Machine-learning estimates, not calculations

{"compound": "zircon-type HfSiO4", "system": "C-Ti pair (C_Si–Ti_Hf)", "method": "ML-estimated DFT-HSE06", "complex binding energy (C_Si⁻² + Ti_Hf⁻² ⇌ (C_Si–Ti_Hf)⁻⁴, energy cost of separating the pair) [eV]": -0.73}
{"compound": "diamond-cubic Ge", "space_group": "Fd-3m, No. 227", "system": "Si at a substitutional site complexed with vanadium at a substitutional site", "method": "ML-DFT-HSE06", "complex binding energy (neutral defects, energy cost of separating the pair) [eV]": -0.02}
{"compound": "monoclinic ZrO2", "space_group": "P21/c", "system": "P on Zr's site next to interstitial Cl", "method": "ML-estimated DFT-HSE06", "complex binding energy (Fermi level at the conduction band minimum, energy cost of separating the pair) [eV]": 0.49}
{"compound": "beta-Si3N4", "system": "B-Cr pair (B_Si–Cr_i)", "method": "ML-predicted DFT-HSE06", "complex binding energy (B_Si⁰ + Cr_i⁺² ⇌ (B_Si–Cr_i)⁺², energy cost of separating the pair) [eV]": 2.34}
{"compound": "polar orthorhombic HfO2", "space_group": "Pca21, No. 29", "system": "C-Nb pair (C_O–Nb_Hf)", "method": "surrogate DFT-HSE06", "complex binding energy (C_O⁻² + Nb_Hf⁻¹ ⇌ (C_O–Nb_Hf)⁻³, energy cost of separating the pair) [eV]": 0.06}
{"compound": "w-AlN", "system": "Y-Zn pair (Y_Al–Zn_Al)", "method": "ML-estimated DFT-HSE06", "complex binding energy (Fermi level at the valence band maximum, energy cost of separating the pair) [eV]": 0.11}
{"compound": "3C-SiC", "space_group": "F-43m", "system": "vacancy of C next to interstitial vanadium (V, which isn't a vacancy)", "method": "ML-DFT-HSE06", "complex binding energy (Fermi level at the valence band maximum, energy cost of separating the pair) [eV]": -0.82}
{"compound": "hexagonal GeO2", "system": "W-Ni pair (W_Ge–Ni_i)", "method": "surrogate DFT-HSE06", "complex binding energy (W_Ge⁰ + Ni_i⁰ ⇌ (W_Ge–Ni_i)⁰, energy cost of separating the pair) [eV]": 0.47}